Machine-learning estimates, not calculations

ZrGe2(010) [Cmcm]/HfIr3(110) [Pm-3m] junction | estimated r2SCAN+rVV10 | work of separation W_sep: 5.18 J m-2
F-43m BN(100) on P42/nmc ZrO2(001) | estimated r2SCAN+rVV10 | work of separation W_sep: 4.45 J m-2
TlBr(110) [Pm-3m]/ZnCr2O4(100) [Fd-3m] junction | estimated r2SCAN+rVV10 | work of separation W_sep: 0.99 J m-2
CaS(100) [Fm-3m]/SnF4(001) [I4/mmm] junction | estimated r2SCAN+rVV10 | work of separation W_sep: 0.56 J m-2
Ti(10-10) [P6_3/mmc]/Mo(100) [Im-3m] junction | estimated r2SCAN+rVV10 | work of separation W_sep: 5.25 J m-2
Re(0001) on top of tetragonal zirconia-structured ZrO2(101) | estimated r2SCAN+rVV10 (remark: this method failed a lab check: a work of adhesion's change between two substrates) | work of separation W_sep: 1.61 J m-2
Nb6C5(021) [C2/m]/Na(110) [Im-3m] junction | estimated r2SCAN+rVV10 | work of separation W_sep: 1.32 J m-2
Cu2CdSiTe4(110) [I-42m]/As2Se3(010) [P2_1/c] junction | estimated r2SCAN+rVV10 | work of separation W_sep: 0.32 J m-2